Surrogate-model predictions

Compound & Symmetry & Case & Functional & Remark & Result \\
\hline
cubic GaP & - & nearest-neighbour pair of a single Ba atom replacing Ga and the H interstitial & estimated HSE06 & - & pair binding energy for a Fermi level at the conduction band's bottom -0.17 eV \\
diamond-cubic Ge & - & first-neighbour pair formed by S substituting for Ge and Fe occupying one Ge site & ML-predicted HSE06 & - & neutral-state association energy 0.77 eV \\
α-quartz SiO2 & - & boron replacing a silicon atom paired with yttrium at a silicon site & ML-HSE06 & shallow levels aren't counted & +1/0 level, VBM-referenced 1.06 eV \\
zinc-blende AlAs & - & diffusing Ge interstitials carrying total charge +2 & ML-predicted HSE06 & - & long-range migration barrier 1.39 eV \\
wurtzite GaN & - & nearest-neighbour pair of substitutional Sb on the Ga site and O substituting for N & ML-predicted HSE06 & shallow levels aren't counted & location of ε(+2/+1) above the valence band edge 2.3 eV \\
ZnTe & F-43m & -2 state of Fe substituting Zn and migrating via a Zn vacancy, zinc-blende & surrogate r2SCAN & - & migration barrier 1.29 eV \\
InGaAs2 & - & +2 state of Hf interstitial, ordered zinc-blende & estimated r2SCAN & - & migration barrier 1.2 eV \\
bixbyite In2O3 & - & substitutional La on the In sublattice paired with Zr substituting for In & surrogate HSE06 & - & stabilization energy of the pair in La_In(+1) + Zr_In(+1) → La_In–Zr_In(+2) -0.11 eV \\
rock-salt MgO & - & As_O-Ni_i complex & ML-HSE06 & shallow levels aren't counted & depth of the +4/+3 level below the CBM 6.1 eV \\
hafnon, HfSiO4 & - & silicon substituting for hafnium paired with substitutional strontium on the hafnium sublattice & ML-predicted HSE06 & shallow levels aren't counted & thermodynamic charge transition level (0/-1) from the valence band 1.31 eV \\
rock-salt TiN & - & substitutional Re on the N sublattice diffusing with a N vacancy & ML-r2SCAN & - & kinetic barrier to long-range diffusion 3.79 eV \\
zinc-blende InP & - & complex of one Ti atom in place of a host In atom and a vacancy left by a missing P atom at nearest-neighbour separation & surrogate HSE06 & shallow levels aren't counted & position of the +1/0 level above the VBM 0.93 eV \\
C & Fd-3m & extra, interstitial sodium atom beside nitrogen substituting for carbon & surrogate HSE06 & shallow levels aren't counted & ε(+1/0) − E_V 2.72 eV \\
cuprite Cu2O & - & W_i with charge +3 & estimated r2SCAN & - & migration enthalpy 1.08 eV \\
4H-SiC & P63mc & Cr interstitial and As substituting for C on neighbouring sites & estimated HSE06 & - & binding energy (Fermi level at mid-gap) -0.34 eV \\
fluorite CaF2 & - & Cu occupying one Ca site in the first coordination shell of the Ta-on-Ca substitution & surrogate HSE06 & - & binding energy (positive if they attract) (Cu_Ca(-1) + Ta_Ca(+2) → Cu_Ca–Ta_Ca(+1)) 1.26 eV \\
monoclinic Ga2O3 & - & Na in place of one Ga atom paired with an O_i interstitial & ML-estimated HSE06 & - & charge-conserving binding energy for Na_Ga(+1) + O_i(+1) → Na_Ga–O_i(+2) 1.57 eV \\
wurtzite AlN & P63mc & nearest-neighbor pair of a sodium interstitial and an O_N substitution & surrogate HSE06 & - & binding energy evaluated at the conduction band's bottom 1.28 eV \\
zircon (ZrSiO4) & - & Lu_Si-V_Zr complex & estimated HSE06 & - & binding energy for Lu_Si(-1) + v_Zr(-1) → Lu_Si–v_Zr(-2) 1.68 eV \\
diamond cubic Si & Fd-3m & complex of the Ag-on-Si substitution and interstitial Cr at nearest-neighbour separation & estimated HSE06 & shallow levels aren't counted & ε(+1/0) above the valence band maximum 0.41 eV \\
zinc-blende GaAs & - & nearest-neighbour pair of one Si atom in place of a host As atom and a single Sc atom replacing Ga & estimated HSE06 & - & binding energy of the complex formed via Sc_Ga(0) + Si_As(-1) + h⁺ → Sc_Ga–Si_As(0) 0.04 eV \\
rutile SnO$_2$ & No. 136 & complex formed by the vanadium interstitial and the vanadium interstitial & ML-estimated hybrid DFT (HSE06) & - & pair binding energy (energy cost of separating the pair) for vanadium$_{\mathrm{i}}$[2+] + vanadium$_{\mathrm{i}}$[2+] → (vanadium$_{\mathrm{i}}$–vanadium$_{\mathrm{i}}$)[4+] -0.76 eV \\
polar orthorhombic HfO2 & - & Al atom occupying a Hf site paired with Cu in place of one Hf atom & ML-estimated HSE06 & - & complex binding energy with E_F at the conduction band's bottom 0.02 eV \\
Si2N2O & Cmc21 & N_i interstitial beside a vacancy on the O site & surrogate HSE06 & - & pair binding energy for a Fermi level at mid-gap 2.35 eV \\